Estimates from a network trained on simulations:

FeCo2Ga on Ge(001); ML-r²SCAN; interface energy per unit area 1.95 J/m²
VPd3 on β-Ga2O3(001); ML-r²SCAN; interface energy per unit area 1.28 J/m²